{"compound": "NaFe2O3", "space_group": "P2_1/m", "method": "ML-r²SCAN+U and HSE06", "ε_inf": 4.75}
{"compound": "CsNH2 (010) surface", "space_group": "C2/c", "method": "ML-r²SCAN+rVV10", "ionisation energy [eV]": 3.12}